# Properties predicted by machine learning

Crystal	Space group	Case	Method	Remark	Result
Tl3InF6	P3	(20-21) surface, from the bulk band edges	ML-r2SCAN	-	E_vac − E_VBM 6.3 eV
amorphous Ga59Al41 oxide	-	-	ML-r2SCAN	a learned potential made the glass	estimated Eg (with band tails) 3.4 eV
PdOsO4	P2/m	-	ML-r2SCAN	-	ΔEf -0.8 eV atom⁻¹
two-layer NbS2Br2	-	-	ML-r2SCAN+rVV10	this method failed a lab check	interlayer separation energy 0.22 J/m²
La2DyGaS6	I4122	Dy vacancy (V_Dy) diffusion, ion charge: 2, path: the easiest	ML-r2SCAN on a learned potential's paths	-	migration energy barrier 1.7 eV
Ba4SrCa2	R-3m	-	ML-r2SCAN	-	estimated band gap 0.0 eV
Cs3LiCo2Cl9	P-3m1	-	ML-r2SCAN	-	ΔEf -1.7 eV atom⁻¹
BaNiSi	Pnma	-	ML-r2SCAN	-	bare plasma frequency ωpl 2.0 eV